compound, symmetry, case, functional, remark, result
ZnSeO3, P21/c, at 300 K, ML-r2SCAN+rVV10, -, phonon thermal conductivity of the isotopically pure crystal 2.5 W/mK
Ir₂CaAs₂ (202̄1) surface, P3₂21, from the bulk band edges, ML-r²SCAN, -, ionization potential (IP) 4.4 eV
Mg₂Zr₂Si, I4/mmm, -, ML-r²SCAN, -, resistivity ρ at 300 K 27 μΩ cm
glassy Ge₃As₂₇Sb₃Se₆₇, -, -, ML-r2SCAN+rVV10, a learned potential made the glass, density 4.4 g cm⁻³
Mn₁₁ZrB (110) surface, Im3̄m, -, ML-RPBE, -, DFT-RPBE CH₃ adsorption energy 0.1 eV
CdNaCsTe₂, C2/c, -, ML-r2SCAN and r2SCAN+rVV10, -, low-frequency dielectric constant 9
InLaO₃, Pnma, oxygen vacancy, ML-HSE, further charges may be stable, charge-state transition level (1+/0) referenced to the VBM 2.9 eV
PtIrRuMo, P2/m, -, ML-DFT-LDA, -, predicted Eg 0.0 eV
CsCl-type HoHg(100)/orthorhombic TiO₂(010) Schottky contact, -, -, ML-r2SCAN+rVV10 with HSE06 band edges, this method failed a lab check; 4f levels left out, electron injection barrier 0.2 eV
GaPtRhHf, I4̄m2, -, ML-r²SCAN, -, predicted Eg 0.0 eV
amorphous Si0.6Ti0.4O2 on GaN, -, -, ML-r2SCAN with hybrid band edges, a learned potential made the glass; this method failed a lab check, CBM of the insulator relative to the semiconductor 1.8 eV
Mo₃Al₂O₁₂, Pbcn, tin incorporated on the molybdenum sublattice, ML-DD-RSH-CAM, further charges may be stable, charge-state transition level (0/1-) referenced to the VBM 4.5 eV